Estimates for ideal, clean interfaces

1. Fm-3m Cu(100) on Immm Rb2PtS2(001): surrogate r2SCAN+rVV10 (remark: this method failed a lab check: work of separation) W<sub>sep</sub> 0.53 J m⁻²
2. fcc Al(111) grown on tetragonal AgAlS<sub>2</sub>(103): surrogate r2SCAN+rVV10 (remark: this method failed a lab check: work of separation) W<sub>sep</sub> 1.03 J m⁻²
3. Ce(001)/GeO<sub>2</sub>(100) (rutile structure): surrogate r2SCAN+rVV10 (remark: this method failed a lab check: a work of adhesion's change between two substrates) W<sub>sep</sub> 4.19 J m⁻²
4. Pm-3m YMg(110) on I-4 ZnAl2Se4(100): surrogate r2SCAN+rVV10 (remark: this method failed a lab check: work of separation) W<sub>sep</sub> 1.45 J m⁻²
5. fcc Au(111) grown on orthorhombic K<sub>2</sub>S<sub>3</sub>(100): surrogate r2SCAN+rVV10 (remark: this method failed a lab check: work of separation) W<sub>sep</sub> 0.68 J m⁻²
6. fcc Al(110) grown on orthorhombic ZrGe<sub>2</sub>(010): surrogate r2SCAN+rVV10 W<sub>sep</sub> 2.4 J m⁻²
7. tetragonal NiF<sub>2</sub>(101) grown on zinc-blende ZnTe(110): surrogate r2SCAN+rVV10 W<sub>sep</sub> 0.28 J m⁻²
8. cubic HfO<sub>2</sub>(111) grown on monoclinic V<sub>2</sub>O<sub>5</sub>(001): surrogate r2SCAN+rVV10 W<sub>sep</sub> 0.53 J m⁻²
9. cubic AgBr(111) grown on cubic CsCl(110): surrogate r2SCAN+rVV10 W<sub>sep</sub> 0.43 J m⁻²
10. hexagonal BaAg<sub>5</sub>(0001) grown on β-TeO<sub>3</sub>(0001): surrogate r2SCAN+rVV10 (remark: this method failed a lab check: work of separation) W<sub>sep</sub> 3.46 J m⁻²
11. rhombohedral RbYS<sub>2</sub>(0001) grown on orthorhombic BaCu<sub>2</sub>Se<sub>2</sub>(101): surrogate r2SCAN+rVV10 W<sub>sep</sub> 0.32 J m⁻²
12. rhombohedral Ti<sub>5</sub>Al<sub>2</sub>C<sub>3</sub>(0001) grown on cubic AuZn(110): surrogate r2SCAN+rVV10 W<sub>sep</sub> 3.81 J m⁻²
13. cubic ScAl<sub>3</sub>(100) grown on cubic TiW(100) [bcc (100)]: surrogate r2SCAN+rVV10 W<sub>sep</sub> 3.2 J m⁻²
14. hexagonal BaAgP(10-10) grown on β-BeO<sub>2</sub>H<sub>2</sub>(001): surrogate r2SCAN+rVV10 W<sub>sep</sub> 0.66 J m⁻²
15. hcp Er(10-10) grown on orthorhombic Zr<sub>3</sub>AlN(001): surrogate r2SCAN+rVV10 W<sub>sep</sub> 2.71 J m⁻²
16. rhombohedral SrSn<sub>2</sub>As<sub>2</sub>(0001) grown on orthorhombic SrCaSi(001): surrogate r2SCAN+rVV10 (remark: this method failed a lab check: work of separation) W<sub>sep</sub> 0.85 J m⁻²
17. rhombohedral LaCuO<sub>3</sub>(10-14) grown on hexagonal Re(10-11): surrogate r2SCAN+rVV10 W<sub>sep</sub> 4.39 J m⁻²
18. D0a TaNi<sub>3</sub>(100) grown on orthorhombic NbB(010): surrogate r2SCAN+rVV10 W<sub>sep</sub> 4.67 J m⁻²
19. Im-3m V(110) on Cmcm TiSi2(001): surrogate r2SCAN+rVV10 W<sub>sep</sub> 4.22 J m⁻²
20. trigonal SiTe<sub>2</sub>(0001) grown on α2-Ti<sub>3</sub>Al(0001): surrogate r2SCAN+rVV10 W<sub>sep</sub> 2.51 J m⁻²
21. P63/mmc C(0001) on I4/mmm Pt2Si(101): surrogate r2SCAN+rVV10 W<sub>sep</sub> 0.41 J m⁻²
22. C15 ScNi<sub>2</sub>(111) grown on TiSi<sub>2</sub>(001) (Cmcm): surrogate r2SCAN+rVV10 W<sub>sep</sub> 3.93 J m⁻²
23. cubic Ge(110) grown on orthorhombic PbBi<sub>2</sub>S<sub>4</sub>(001): surrogate r2SCAN+rVV10 W<sub>sep</sub> 1.31 J m⁻²
24. C2/m CuAl(001) on C2/m Al2O3(100): surrogate r2SCAN+rVV10 (remark: this method failed a lab check: work of separation) W<sub>sep</sub> 0.92 J m⁻²
25. P63/mmc Os(10-11) on I-43d Cu15Si4(110): surrogate r2SCAN+rVV10 W<sub>sep</sub> 4.79 J m⁻²
26. Al<sub>3</sub>Sc(111)/Li<sub>3</sub>PO<sub>4</sub>(010) (lithiophosphate structure): surrogate r2SCAN+rVV10 (remark: this method failed a lab check: a work of adhesion's change between two substrates) W<sub>sep</sub> 0.91 J m⁻²
27. K(110)/SiO<sub>2</sub>(100) (rutile structure): surrogate r2SCAN+rVV10 (remark: this method failed a lab check: a work of adhesion's change between two substrates) W<sub>sep</sub> 0.78 J m⁻²
28. fluorite-type PtIn<sub>2</sub>(111) grown on cubic Si(100): surrogate r2SCAN+rVV10 (remark: this method failed a lab check: work of separation) W<sub>sep</sub> 1.77 J m⁻²
29. trigonal Ti<sub>2</sub>O(01-11) grown on hexagonal MoN(10-10): surrogate r2SCAN+rVV10 W<sub>sep</sub> 4.14 J m⁻²
30. cubic TbHg(110) grown on tetragonal Zr<sub>2</sub>Si(211): surrogate r2SCAN+rVV10 W<sub>sep</sub> 2.52 J m⁻²
31. hexagonal NbSe<sub>2</sub>(0001) grown on hexagonal CdSe(10-10): surrogate r2SCAN+rVV10 (remark: this method failed a lab check: work of separation) W<sub>sep</sub> 0.3 J m⁻²
32. hexagonal MgB<sub>2</sub>(10-11) grown on cubic HfRu(100): surrogate r2SCAN+rVV10 W<sub>sep</sub> 4.01 J m⁻²